# Predictions of a model fitted to DFT

When AuOCl (R-3, #148) (at 300 K) is calculated with ML-DFT-r2SCAN, the k_L (no isotope scattering) is 3 W m-1 K-1.